These calculated values have been blurred a little, so none is exact.

Approximate r2SCAN meta-GGA puts the highest transition state energy for dopant hopping for the Al–vacancy pair moving on the Ga sublattice in β-gallium sesquioxide (q=-3) (remark: r2SCAN's barrier changed by -0.31 eV from the smaller supercell to the larger, so it may not be converged in the cell's size) at about 2.59 eV.
Entry for the Al–vacancy pair moving on the Zn sublattice in zinc-blende ZnS (q=-1): approximate r2SCAN meta-GGA highest transition state energy for dopant hopping = about 0.79 eV.
Here the highest transition state energy for dopant hopping for the Sc–vacancy pair moving on the Zn sublattice in zinc-blende ZnTe (q=-1) is given by approximate r2SCAN meta-GGA as 1.02 eV.
If you need the highest transition state energy for dopant hopping for the vanadium–vacancy pair moving on the Ir sublattice in fcc iridium, approximate r2SCAN meta-GGA gives about 1.95 eV.
This section concerns O migration by the vacancy mechanism in Si (Fd-3m, diamond-cubic, on Si's site, paired with a vacancy of Si, charge 0, unpaired electrons: 2) (remark: If the spin changes on the way, to 0 unpaired electrons, the barrier in r2SCAN could be as low as 1.97 eV; If the spin changes on the way, to 0 unpaired electrons, the barrier in HSE06 could be as low as 2.16 eV; In r2SCAN, in the smaller cell, this record's own spin lies at only 1.89 eV at the highest saddle of the path with 0 unpaired electrons), whose highest transition state energy for dopant hopping in approximate HSE06 hybrid DFT is 1.92 eV.
The approximate r2SCAN meta-GGA number for the highest transition state energy for dopant hopping of the Ge–vacancy pair moving on the Si sublattice in 3C-carborundum (q=-1, unpaired electrons: 3) (remark: If the spin changes on the way, to 1 unpaired electrons, the barrier in r2SCAN could be as low as 3.52 eV; If the spin changes on the way, to 1 unpaired electrons, the barrier in HSE06 could be as low as 3.47 eV) is 3.41 eV.
With the approximate HSE06 hybrid DFT functional, the highest transition state energy for dopant hopping for the In–vacancy pair moving on the Hf sublattice in monoclinic hafnium(IV) oxide (q=-5) (remark: The guest and the vacancy have formal charges of one sign, so they may repel, and be kept together only by the definition) works out to about 0.61 eV.
Result for the Ti–vacancy pair moving on the In sublattice in zinc-blende indium monophosphide (q=-2), approximate HSE06 hybrid DFT level, highest transition state energy for dopant hopping: 1.63 eV.
The approximate r2SCAN meta-GGA number for the highest transition state energy for dopant hopping of the As–vacancy pair moving on the Si sublattice in fluorite-type cobalt disilicide is about 1.90 eV.
[approximate HSE06 hybrid DFT] The highest transition state energy for dopant hopping for Be migration by the vacancy mechanism in BAs (F-43m, zinc-blende, on B's site, paired with a vacancy of B, charge -4) (remark: The guest and the vacancy have formal charges of one sign, so they may repel, and be kept together only by the definition; In r2SCAN a form with the empty site further from the guest, or the host further rearranged, lies up to 0.3 eV below the lowest compact form; The r2SCAN search in 216 sites also met a path whose top is at only about 3.1 eV) is about 1.73 eV.
[approximate r2SCAN meta-GGA] The highest transition state energy for dopant hopping for C migration by the vacancy mechanism in MgO (Fm-3m, rock-salt, on O's site, paired with a vacancy of O, charge -2) is 4.2 eV.
The highest transition state energy for dopant hopping for the P–vacancy pair moving on the As sublattice in ordered zinc-blende In0.5Ga0.5As (q=+1), according to approximate r2SCAN meta-GGA, is about 2.26 eV.
